According to ML-r2SCAN+U, Ni₃Hg₂PdF₁₄ in P1 has a shear modulus G of 25 GPa.
At the ML-DFT-r2SCAN level, LaPd2Sb in R-3m shows a shear modulus G of 26 GPa.
According to ML-DFT-r2SCAN, AlAg₈Ir₃Pd₃Pt₉ in R3̄m has a shear modulus G of 65 GPa.
At the ML-r2SCAN+rVV10 level, Sr₄TeAs₈ in I4̄2d shows a shear modulus G of 19 GPa.